Calculated results with some random noise added

approximate HSE06 predicts that a phosphorus–nickel defect pair (P_Si–Ni_i) in c-elemental silicon has a pair binding energy for (P_Si-Ni_i)^+ from P_Si^+ + Ni_i^0 (isolated defects minus complex) of -0.33 eV. approximate HSE06 gives a phosphorus–sulfur defect pair (P_C–S_C) in 4H-carborundum a pair binding energy for (P_C-S_C)^+ from P_C^+ + S_C^0 (isolated defects minus complex) of -0.35 eV. approximate HSE06 predicts that a tungsten–vacancy defect pair (W_Hf–Va_O) in hafnium zirconate [Pc] (compositionally ordered alloy) (remark: some electrons of W_Hf–v_O(-4) may be the host's own; some electrons of W_Hf(-3) may be the host's own) has a pair binding energy for (W_Hf-Va_O)^4- from W_Hf^3- + Va_O^- (isolated defects minus complex) of 1.44 eV. approximate HSE06 gives a gallium–vacancy defect pair (Ga_Al–Va_N) in 2H-aluminium nitride a pair binding energy for (Ga_Al-Va_N)^2+ from Ga_Al^0 + Va_N^2+ (isolated defects minus complex) of -0.1 eV. approximate HSE06 predicts that a scandium–vacancy defect pair (Sc_Mg–Va_Mg) in rock-salt magnesium monoxide has a pair binding energy for (Sc_Mg-Va_Mg)^+ from Sc_Mg^+ + Va_Mg^0 (isolated defects minus complex) of 0.05 eV. approximate HSE06 predicts that a carbon–vacancy defect pair (C_As–Va_As) in zinc-blende boron monoarsenide (remark: C_As–v_As(0) can rearrange into a lower defect; v_As(0) can rearrange into a lower defect) has a pair binding energy for neutral defects (isolated defects minus complex) of 1.67 eV. approximate HSE06 predicts that a carbon–carbon defect pair (C_N–C_N) in zinc-blende boron nitride has a pair binding energy for neutral defects (isolated defects minus complex) of 1 eV. approximate HSE06 gives a gallium–gallium defect pair (Ga_Zr–Ga_Zr) in monoclinic zirconium oxide a pair binding energy for (Ga_Zr-Ga_Zr)^2- from Ga_Zr^- + Ga_Zr^- (isolated defects minus complex) of -0.15 eV. approximate HSE06 gives a nitrogen–vacancy defect pair (N_O–Va_O) in zincite (zinc monoxide) a pair binding energy for (N_O-Va_O)^- from N_O^- + Va_O^0 (isolated defects minus complex) of -0.29 eV. approximate HSE06 predicts that a sulfur–zinc defect pair (S_As–Zn_Ga) in cubic gallium monoarsenide has a pair binding energy for Fermi level at the valence band maximum (isolated defects minus complex) of 0.74 eV. approximate HSE06 predicts that a carbon–tungsten defect pair (C_S–W_Mo) in 2H-molybdenum(IV) sulfide has a pair binding energy for Fermi level at the valence band maximum (isolated defects minus complex) of 0.1 eV. approximate HSE06 gives a fluorine–yttrium defect pair (F_O–Y_Zr) in zirconium(IV) silicate [I4_1/amd] (remark: the host may rearrange around F_O–Y_Zr(-2); the host may rearrange around F_O(-1)) a pair binding energy for Fermi level at the host's own trapped electron's level (isolated defects minus complex) of 0.27 eV.